Estimated by a model fitted to DFT

I-42d CuGaS2(110) on Pnma Ca3AsN(100)
functional: surrogate r²SCAN+rVV10
separation work: 1.21 J m⁻²

tetragonal CuAu(110) on tetragonal Hf<sub>5</sub>Te<sub>4</sub>(110)
functional: surrogate r²SCAN+rVV10
separation work: 1.64 J m⁻²

film of Be(0001) on Mo<sub>2</sub>N(101)
functional: surrogate r²SCAN+rVV10
remark: this method has passed no lab check, and failed one on pairs that react
ideal work of separation (W<sub>sep</sub>): 3.44 J m⁻²

I41/amd TaBO4(110) on I4/mmm Ba3In2O6(001)
functional: surrogate r²SCAN+rVV10
separation work: 1 J m⁻²

double perovskite Ca<sub>3</sub>WO<sub>6</sub>(001) on cubic ScPdSb(100)
functional: surrogate r²SCAN+rVV10
separation work: 1.23 J m⁻²

B20 PdGa(100) on cubic TaN(100)
functional: surrogate r²SCAN+rVV10
separation work: 2.06 J m⁻²

hexagonal NbAu<sub>2</sub>(10-10) on hexagonal Pd<sub>2</sub>Si(10-10)
functional: surrogate r²SCAN+rVV10
separation work: 4.11 J m⁻²

TiN(001) on Li-ended LiAlO2(101) (γ-LiAlO2 structure)
functional: surrogate r²SCAN+rVV10
remark: this method failed a lab check: a work of adhesion's change between two substrates
ideal work of separation (W<sub>sep</sub>): 0.72 J m⁻²

β-Ba<sub>2</sub>TiO<sub>4</sub>(010) on zircon-type YVO<sub>4</sub>(110)
functional: surrogate r²SCAN+rVV10
separation work: 1.21 J m⁻²

bcc W(100) on AuCu3-type TmIn<sub>3</sub>(100)
functional: surrogate r²SCAN+rVV10
separation work: 4.1 J m⁻²

hexagonal Pt<sub>2</sub>B(0001) on rhombohedral LiTaO<sub>3</sub>(11-20)
functional: surrogate r²SCAN+rVV10
remark: this method failed a lab check: work of separation
separation work: 1.23 J m⁻²

Pt(111) on Mo5Si3(101) (W5Si3 structure)
functional: surrogate r²SCAN+rVV10
remark: this method has passed no lab check, and failed one on pairs that react
ideal work of separation (W<sub>sep</sub>): 4.71 J m⁻²

Pd(001) on SiO2(001) (α-cristobalite structure)
functional: surrogate r²SCAN+rVV10
remark: this method failed a lab check: a work of adhesion's change between two substrates
ideal work of separation (W<sub>sep</sub>): 1.7 J m⁻²

cubic Mg<sub>3</sub>NF<sub>3</sub>(100) on cubic KBr(100)
functional: surrogate r²SCAN+rVV10
separation work: 0.34 J m⁻²

orthorhombic Ru<sub>4</sub>Si<sub>3</sub>(001) on rhombohedral LaAlO<sub>3</sub>(01-12)
functional: surrogate r²SCAN+rVV10
remark: this method failed a lab check: work of separation
separation work: 1.57 J m⁻²

cubic RhSi(110) on orthorhombic GeF<sub>2</sub>(011)
functional: surrogate r²SCAN+rVV10
remark: this method failed a lab check: work of separation
separation work: 0.53 J m⁻²

Fm-3m ScN(100) on P21/m V2O5(001)
functional: surrogate r²SCAN+rVV10
separation work: 1.09 J m⁻²

Au(111) on HfO2(210) (polar orthorhombic hafnia structure)
functional: surrogate r²SCAN+rVV10
remark: this method failed a lab check: a work of adhesion's change between two substrates
ideal work of separation (W<sub>sep</sub>): 0.88 J m⁻²

Fm-3m ErSb(100) on P-4m2 InGaP2(100) [zincblende (110)]
functional: surrogate r²SCAN+rVV10
remark: this method failed a lab check: work of separation
separation work: 0.8 J m⁻²

perovskite KMgH<sub>3</sub>(100) on PbFCl-type LaSF(001)
functional: surrogate r²SCAN+rVV10
separation work: 0.24 J m⁻²

film of Cu(001) on LaInO<sub>3</sub>(001)
functional: surrogate r²SCAN+rVV10
remark: this method failed a lab check: a work of adhesion's change between two substrates
ideal work of separation (W<sub>sep</sub>): 1.52 J m⁻²

orthorhombic Pd<sub>2</sub>B(110) on bcc Li(100)
functional: surrogate r²SCAN+rVV10
separation work: 2.39 J m⁻²

B2 YAg(100) on tetragonal Hf<sub>3</sub>Ge<sub>2</sub>(110)
functional: surrogate r²SCAN+rVV10
separation work: 3.4 J m⁻²

monoclinic MoO<sub>2</sub>(10-1) on cubic ZnS(110)
functional: surrogate r²SCAN+rVV10
remark: this method failed a lab check: work of separation
separation work: 0.33 J m⁻²

monoclinic CoGe(110) on bcc Cr(100)
functional: surrogate r²SCAN+rVV10
separation work: 3.99 J m⁻²

TiSi<sub>2</sub>(010) (Cmcm) on tetragonal HfO<sub>2</sub>(001)
functional: surrogate r²SCAN+rVV10
remark: this method failed a lab check: work of separation
separation work: 2.31 J m⁻²

β′-TaRu(101) on bcc Nb(100)
functional: surrogate r²SCAN+rVV10
separation work: 4.33 J m⁻²

rhombohedral RbTbS<sub>2</sub>(10-11) on orthorhombic AlGaN<sub>2</sub>(010) [wurtzite (10-10)]
functional: surrogate r²SCAN+rVV10
separation work: 0.64 J m⁻²

cubic FeSi(100) on rock-salt NaI(110)
functional: surrogate r²SCAN+rVV10
separation work: 0.72 J m⁻²

P63/mmc Tc(0001) on I4/mcm Mo5Si3(101)
functional: surrogate r²SCAN+rVV10
separation work: 5.04 J m⁻²

fluorite ThO<sub>2</sub>(111) on PuBr3-type DyCl<sub>3</sub>(021)
functional: surrogate r²SCAN+rVV10
separation work: 0.5 J m⁻²

P63/mmc Nb4AlC3(0001) on R-3m KLaTe2(0001)
functional: surrogate r²SCAN+rVV10
remark: this method failed a lab check: work of separation
separation work: 0.26 J m⁻²